Within ML-r²SCAN, Ca₄Y₆Fe₂Ni₁₀Ge₃ (P4mm) is found to have a Poisson ratio of 0.298.
Within ML-r²SCAN, Zr₃Pd₂Cu₄ (P3̄1m) is found to have a states at Fermi level of 0.512 per eV per atom.
cubic YB₁₂(110) on top of orthorhombic inverse perovskite Sr₃SiO(100) was studied in ML-r2SCAN+rVV10, where its interface dipole equals 3.20 eV.
Within ML-r2SCAN+U, Mg₂Ti₂Al₆Si₂O₁₉ (P1̄) is found to have a vibrational free energy (600 K) of 11 meV/atom.
Within ML-r2SCAN+rVV10 shifted to the HSE06 gap, Ge₂O₃(CrO₄) (Pmn2₁) is found to have a refractive index at 589 nm of 2.07.
Within ML-r2SCAN+U, LiMnInF6 (P42nm) is found to have a magnetic moment of 0.002 μB/atom.
Fe(OH)F (P2₁/c) was studied in ML-r2SCAN+U+rVV10, where its magnetic moment equals 0.000 μB/atom.
Within ML-r2SCAN+rVV10 and r2SCAN, Ba₁₃P₈H₂ (P2₁/c) is found to have a hole polaron binding of 66 meV.
V₁₂MgCo₃ (Pmmm) was studied in ML-r²SCAN, where its largest spin moment within a sphere equals 0.90 μB.
Within ML-r²SCAN, HfAu₈In₃ (P3m1) is found to have a highest plasma frequency of 3.71 eV.
Within ML-r²SCAN, Ni₂Co₃O₈ (P1̄) is found to have a vibrational free energy (298 K) of 63 meV/atom.
Within ML-r2SCAN + SOC, ZrHg₉Bi₆S₂₀ (R3) is found to have a valence spin splitting coefficient α of 0.1426 eV Å.
Within ML-r²SCAN, Pd₂Au (C2/m) is found to have a resistivity times mean free path of 9.9 ×10⁻¹⁶ Ω m².
Within ML-r2SCAN+rVV10, CsSc₃O₅ (Pnma) is found to have a distance to the next conduction band of 0.07 eV.
Within ML-r²SCAN, Sr₂Co₃CuGe₄ (P4̄m2) is found to have a Poisson ratio of 0.243.
Within ML-r2SCAN+rVV10, RaSnTe₂ (R3̄m) is found to have a hole mass (in the ab plane) of 0.61 m_e.